Neural-network predictions for possibly hypothetical materials (not first-principles results).

a-Mg$_{31.1}$Si$_{13}$Ta$_{2.3}$O$_{34.8}$N$_{18.7}$; an ML model of a learned potential; ρ$_{mass}$ 3.33 g/cc
NiAl(110) on LaScO3(100) (orthorhombic perovskite structure); ML-r2SCAN+rVV10 with HSE06 band edges; n-type Schottky barrier 2.21 eV
V5Cu3 in P4/mmm; ML-r2SCAN; incompressibility 157 GPa
orthorhombic Rh$_{2}$LaAs in Pnma, no. 62; ML-r2SCAN+rVV10; formation energy from the elements -0.96 eV/atom